Estimates for ideal, clean interfaces

* P42/mnm TaO2(110) on C2/m MgV2O6(10-1): ML-r2SCAN+rVV10 (remark: this method failed a lab check: work of separation) separation work 1.5 J/m^2
* TbAs(100)/YCu5(10-10) junction: ML-r2SCAN+rVV10 separation work 2.01 J/m^2
* Ti5Si3(10-11)/Pt2B(0001) junction: ML-r2SCAN+rVV10 separation work 4.39 J/m^2
* YCu5(10-10)/Ru5Si3(010) junction: ML-r2SCAN+rVV10 separation work 3.79 J/m^2
* Cu(111)/TmAu(110) junction: ML-r2SCAN+rVV10 separation work 2.8 J/m^2
* SrMg2Bi2(10-11)/Xe(111) junction: ML-r2SCAN+rVV10 separation work 0.16 J/m^2
* CuS(0001)/HfSiO4(101) junction: ML-r2SCAN+rVV10 (remark: this method failed a lab check: work of separation) separation work 0.93 J/m^2
* Nb(110)/Cu3Al(100) junction: ML-r2SCAN+rVV10 separation work 3.83 J/m^2
* Na(110)/YGe3(010) junction: ML-r2SCAN+rVV10 separation work 1.26 J/m^2
* In(110)/Nb3Au(110) junction: ML-r2SCAN+rVV10 separation work 3.11 J/m^2
* Zn(0001)/Sc5Ge3(0001) junction: ML-r2SCAN+rVV10 separation work 2.17 J/m^2
* Pm-3m TiTc(110) on Pnnm In4Te3(010): ML-r2SCAN+rVV10 (remark: this method failed a lab check: work of separation) separation work 1.31 J/m^2
* ZrIr3(111)/Al2TiO5(010) junction: ML-r2SCAN+rVV10 (remark: this method failed a lab check: work of separation) separation work 1.53 J/m^2
* Fm-3m Au(100) on Pm-3m ZrRh3(100): ML-r2SCAN+rVV10 separation work 3.79 J/m^2
* YbIn(100)/Ni3Si(100) junction: ML-r2SCAN+rVV10 separation work 3.26 J/m^2
* Hf5Si3(10-10)/SrTl(110) junction: ML-r2SCAN+rVV10 separation work 2.22 J/m^2
* Mo(111)/Cr(100) junction: ML-r2SCAN+rVV10 separation work 3.98 J/m^2
* NbGe2(10-11)/MoSi2(101) junction: ML-r2SCAN+rVV10 separation work 2.98 J/m^2
* TaTe4(100)/NbB2(10-11) junction: ML-r2SCAN+rVV10 separation work 0.85 J/m^2
* La2O2Se(01-11)/SrTiO3(110) junction: ML-r2SCAN+rVV10 separation work 1.21 J/m^2
* MgPd(110)/CuScO2(10-10) junction: ML-r2SCAN+rVV10 (remark: this method failed a lab check: work of separation) separation work 1.29 J/m^2
* ZrIr3(111)/trigonal GeO2(10-10) junction: ML-r2SCAN+rVV10 (remark: this method failed a lab check: work of separation) separation work 3.45 J/m^2
* Er(0001)/V8N(100) junction: ML-r2SCAN+rVV10 separation work 3.73 J/m^2
* Ag(111)/cubic CuI(111)B junction: ML-r2SCAN+rVV10 (remark: this method failed a lab check: work of separation) separation work 0.57 J/m^2